Rough figures, taken from calculations and perturbed at random.

Result for vacancy-mediated Co diffusion on the Nb sublattice in Nb, approximate r2SCAN level, solute-vacancy binding energy (positive when binding is favorable): about 0.37 eV.
The approximate r2SCAN prediction for the solute-vacancy binding energy (positive when binding is favorable) of Ti migration by the vacancy mechanism in Mo (Im-3m, bcc, on Mo's site, paired with a vacancy of Mo) is -0.2 eV.
Next is vacancy-mediated Sn diffusion on the Ta sublattice in bcc Ta, where approximate r2SCAN puts the solute-vacancy binding energy (positive when binding is favorable) at 0.4 eV.
Note that the approximate r2SCAN solute-vacancy binding energy (positive when binding is favorable) for vacancy-mediated Nb diffusion on the Cu sublattice in Cu is 0.10 eV.
What does approximate r2SCAN give for the solute-vacancy binding energy (positive when binding is favorable) of Si migration by the vacancy mechanism in Ir (Fm-3m, fcc, on Ir's site, paired with a vacancy of Ir)? about 0.2 eV.
Here the solute-vacancy binding energy (positive when binding is favorable) for vacancy-mediated Mg diffusion on the Al sublattice in Al is given by approximate r2SCAN as -0.01 eV.
The short answer is that the approximate r2SCAN solute-vacancy binding energy (positive when binding is favorable) for vacancy-mediated Ti diffusion on the Ni sublattice in Ni is about 0.16 eV.
The approximate r2SCAN functional places the solute-vacancy binding energy (positive when binding is favorable) for vacancy-mediated Al diffusion on the Cu sublattice in Cu at 0.10 eV.
The approximate r2SCAN result for the solute-vacancy binding energy (positive when binding is favorable) of vacancy-mediated Mg diffusion on the Cu sublattice in Cu is 0.10 eV.
Turning to Si migration by the vacancy mechanism in Nb (Im-3m, bcc, on Nb's site, paired with a vacancy of Nb), the approximate r2SCAN solute-vacancy binding energy (positive when binding is favorable) amounts to 0.45 eV.
For the solute-vacancy binding energy (positive when binding is favorable) for vacancy-mediated Pd diffusion on the W sublattice in W, the approximate r2SCAN value is about 0.73 eV.
Using approximate r2SCAN, we find that the solute-vacancy binding energy (positive when binding is favorable) for vacancy-mediated Pd diffusion on the Ta sublattice in bcc Ta is 0.31 eV.
